Task: estimate the ML model of the study of adsorption in HSE06 (starting from r2SCAN+rVV10's structures) result for the (010) surface plane of Ag2C6H3O4SF·H2O (P2_1/c, no. 14).
Answer: adsorption energy E_ads of CO calculated with the HSE06 hybrid functional -0.2 eV